ordered MgTe₀.₇₅Se₀.₂₅ (space group Pm3̄m, no. 221); ML-HSE06; predicted band gap: 1.3 eV
CdNaAsO₄ (space group Fdd2, no. 43); ML-HSE06; predicted band gap: 4.1 eV